# Estimates from a network trained on simulations for materials that may not exist (not calculations)

[ML-r2SCAN+rVV10] tetragonal TaRu(110) on top of rhombohedral InGaZnO4(11-20) (remark: this method failed a lab check): work of separation = 2.88 J/m²
[ML-r2SCAN] amorphous SiLaON (26.6 at.% Si, 8.9 at.% La, 60.7 at.% O and 3.9 at.% N) (remark: a learned potential made the glass): formation energy = -2.98 eV/atom
[an ML model of the study of a defect (r2SCAN+rVV10, against HSE06's band edges)] Mg2Cd3TeS4 (I-4m2), N on Te's site (remark: further charges may be stable): defect's formation energy in mid-gap, under the growth that favours it = 2.12 eV
[ML-r2SCAN] RuTa/amorphous HfO2 interface, with 7 interfacial O atoms per nm² (remark: a learned potential made the glass; this method failed a lab check): effective work function = 4.44 eV